TaTe3 in P21/m, No. 11 by ML-r2SCAN+rVV10 => max. phononic bandgap width 8 cm-1
BaMg2As2 in P-3m1 by ML-r2SCAN+rVV10 => max. phononic bandgap width 24 cm-1
Sr2GeSe4 in P21/m by ML-r2SCAN+rVV10 => max. phononic bandgap width 49 cm-1
CuAu2F8 in P4/mcc, No. 124 by ML-r²SCAN => max. phononic bandgap width 114 cm-1
Ga2SbP in I-42d, No. 122 by ML-r2SCAN+rVV10 => max. phononic bandgap width 78 cm-1
Ba6Co(CN2)2N3 in P21212 by ML-r²SCAN => max. phononic bandgap width 766 cm-1
Sr3Te2O9 in P63/mmc, No. 194 by ML-r²SCAN => max. phononic bandgap width 42 cm-1
BaSrCoBiS5 in R3, No. 146 by ML-r2SCAN+rVV10 => max. phononic bandgap width 31 cm-1
Ba2YInSe5 in Cmc21, No. 36 by ML-r2SCAN+rVV10 => max. phononic bandgap width 7 cm-1
BaAu2SnTeS3 in P1, No. 1 by ML-r2SCAN+rVV10 => max. phononic bandgap width 64 cm-1
Cs3OI in P63/mmc by ML-r2SCAN+rVV10 => max. phononic bandgap width 56 cm-1
Co8OsS8 in Fm-3m, No. 225 by ML-r²SCAN => max. phononic bandgap width 29 cm-1
Ag2ZnTiO4 in Pc by ML-r²SCAN => max. phononic bandgap width 182 cm-1
Rb2ZrF6 in P-3m1, No. 164 by ML-r²SCAN => max. phononic bandgap width 159 cm-1
Sr2ZnCrO6 in I4/m by ML-r2SCAN+U => max. phononic bandgap width 77 cm-1
SrCrO4 in I41/amd, No. 141 by ML-r²SCAN => max. phononic bandgap width 425 cm-1
Fe3VSe4 in P-4, No. 81 by ML-r²SCAN => max. phononic bandgap width 37 cm-1
TmOCl in P4/nmm by ML-r2SCAN+U => max. phononic bandgap width 78 cm-1
BiIn2GaSe6 in P21/m, No. 11 by ML-r2SCAN+rVV10 => max. phononic bandgap width 8 cm-1
Sm3Si2Sb9Te19 in R-3m, No. 166 by ML-r2SCAN+rVV10 => max. phononic bandgap width 33 cm-1
BaSr3As8 in P-3m1, No. 164 by ML-r²SCAN => max. phononic bandgap width 16 cm-1
FrH2PO3 in P21/c, No. 14 by ML-r²SCAN => max. phononic bandgap width 1208 cm-1
KNa6NbSbAsS11 in R3, No. 146 by ML-r²SCAN => max. phononic bandgap width 48 cm-1
ScSbO3 in R3m, No. 160 by ML-r²SCAN => max. phononic bandgap width 41 cm-1
MgNi2W3O12 in P2/c by ML-r2SCAN+U => max. phononic bandgap width 16 cm-1
Ca2BN2F in Pnma, No. 62 by ML-r²SCAN => max. phononic bandgap width 578 cm-1
BaCu2GeS4 in C2221, No. 20 by ML-r²SCAN => max. phononic bandgap width 44 cm-1
BaTa2O6 in C2/m, No. 12 by ML-r²SCAN => max. phononic bandgap width 13 cm-1
SbIrSe in P213, No. 198 by ML-r²SCAN => max. phononic bandgap width 11 cm-1
MnSrCr4S8 in F-43m, No. 216 by ML-r²SCAN => max. phononic bandgap width 8 cm-1
Sr2Cu(PO4)2 in C2/m, No. 12 by ML-r²SCAN => max. phononic bandgap width 260 cm-1
TbVSe in Pnma, No. 62 by ML-r²SCAN => max. phononic bandgap width 8 cm-1